crystal; space group; method; static dielectric constant ε_0
VFeNi3P2O11; P21/m; ML-r²SCAN+U, with HSE06's ε∞; 8.9
Na2Ni5Mo4O18; P-3m1; ML-r²SCAN+U and HSE06; 7.9
K2AuP; Cmcm; ML-r²SCAN and r²SCAN+rVV10; 11.5
Ge2TeS; Pmc2_1; ML-r²SCAN+rVV10; 80
CrGaMgO4; P4_122; ML-r²SCAN+U and HSE06; 8.7
W2SmTlO8; C2/m; ML-r²SCAN+U+rVV10; 17.6
Tl5Y3O12; P1; ML-r²SCAN+D4; 19.6
manganese metagermanate; R-3; ML-r2SCAN meta-GGA; 12.8